Estimates, from a fitted model

The room-temperature ML-estimated direct gap of Ag1 Bi1 F2 I4 Rb2 is 2.7 eV.
Properties of CaSi2H6C4
ML-estimated smallest direct gap: 3.7 eV